Neural-network predictions for real and hypothetical materials.

Crystal	Space group	Case	Functional	Remark	Result
BiRhS	P213	P on S's site	ML-r²SCAN with HSE06 band edges	further charges may be stable	transition level above valence band (0/-1) 0.00 eV
Ta4Ni5Sn5	I-4	-	ML-DFT (r2SCAN)	-	estimated band gap 0.64 eV
aragonite-type PrBO3	-	Mg_Pr center	ML-r²SCAN with HSE06 band edges	further charges may be stable; 4f levels left out	transition level above valence band (+1/0) 0.79 eV
amorphous GeAsSbTeSe (atomic ratio Ge:As:Sb:Te:Se = 9:33:12:38:8)	-	-	ML-r²SCAN+D3	a learned potential made the glass	estimated gap without tail states 1.11 eV
Na4MnNi10PoO16	P-1	-	ML-r²SCAN+U	without LO-TO splitting	highest zone-center phonon frequency 579 cm-1
Ba4SrF10	I4/m	-	ML-DFT (r2SCAN)	-	bulk modulus 63 GPa
Fe6O7F5	C2	(100) surface, from the bulk band edges	ML-r²SCAN+U	-	ionization energy 7.25 eV
Hf2Zn4CdN6	P-6	-	ML-DFT (r2SCAN)	-	formation energy -0.63 eV/atom
a-HfSiO4 with an Ir3Ti metal gate	-	-	ML-DFT (r2SCAN)	a learned potential made the glass; this method failed a lab check	effective work function 4.71 eV
CdZnAlAsSe2	P2	F_Se center, in the growth that favours it most	ML-r²SCAN+rVV10 with HSE06 band edges	further charges may be stable	formation energy with Fermi level in mid gap 1.48 eV
Y4N2Se2S	C2/m	N_i center, in the growth that favours it most	ML-r²SCAN with HSE06 band edges	further charges may be stable	formation energy with Fermi level in mid gap 2.74 eV
Be7As3TeN9	Pmc2_1	-	ML-r²SCAN+rVV10	-	shear modulus 136 GPa
amorphous Ge29Se54P17	-	-	ML-DFT (r2SCAN)	a learned potential made the glass	static dielectric constant 10.4
B2AsHIr2O8	P4/nmm	-	ML-hybrid DFT (HSE06)	-	electronic permittivity 4.72
orthorhombic PrAlO3	-	Cu_i center	an ML model of the study of a defect (r²SCAN, against HSE06's band edges, with one trapped carrier's self-interaction removed)	further charges may be stable	defect's formation energy in mid-gap, under the growth that favours it 5.16 eV
CoSc glass (atomic ratio Co:Sc = 89:11)	-	-	ML-DFT (r2SCAN)	a learned potential made the glass; the modulus is about 15% above a fully relaxed glass's	Young's modulus 138 GPa
(C3H5OV2)(VO3)	Cc	-	ML-hybrid DFT (HSE06)	-	estimated band gap 2.38 eV
Sb2AgS3 (110) surface	Cc	-	ML-r²SCAN+rVV10	-	surface energy 0.34 J/m2
Al0.75Ga0.25As0.5625Sb0.4375/In0.125Al0.875As0.0625Sb0.9375 on InP(001)	-	-	ML-HSE06 with spin–orbit coupling	this method failed a lab check	electron barrier from the first layer into the second -0.09 eV
FrRbLa2S2O2	P312	-	ML-hybrid DFT (HSE06)	-	estimated band gap 3.64 eV
CoRh2Pt	R3m	-	ML-DFT (r2SCAN)	-	plasma frequency 6.56 eV
MoSn2 (20-23) surface	P6_222	-	ML-DFT (r2SCAN)	-	work function 4.29 eV
CaY3Al8Ag12	Cmcm	-	ML-DFT (r2SCAN)	-	formation energy -0.30 eV/atom
Sr2NiPt3Sn4	P-4m2	-	ML-DFT (r2SCAN)	-	plasma frequency 4.53 eV
P-62m TaN(10-10) on P63/mmc K3As(0001)	-	-	ML-r²SCAN+rVV10	this method failed a lab check	work of separation 1.48 J/m²
K2ZrTiIn7O	P4mm	-	ML-DFT (r2SCAN)	-	formation energy -0.58 eV/atom
Ca5Nb4V6Sn5O40 (0001) surface	R-3m	from the bulk band edges	ML-DFT (r2SCAN)	-	ionization energy 7.80 eV
RbPd2Se3	P-3m1	-	ML-DFT (r2SCAN)	-	formation energy -0.72 eV/atom
nickel containing dissolved zirconium at 750 kelvin	-	-	ML-DFT (r2SCAN)	-	free energy of segregation to grain boundaries -1.12 eV
Ti8RhPt3	P4/mmm	-	ML-DFT (r2SCAN)	-	formation energy -0.73 eV/atom
BaSnO3/PbTi0.75Hf0.25O3 interface on a (001) BaTi0.75Ge0.25O3 substrate	-	-	an ML model of a dielectric-dependent hybrid with spin–orbit coupling	this method failed a lab check	hole barrier from the first layer into the second -1.64 eV
LaInO3	P6_3cm	temperature: 300	ML-DFT (r2SCAN)	-	mean lattice thermal conductivity with one isotope of each element at 300 K by the Boltzmann equation in r2SCAN 9.8 W/(m K)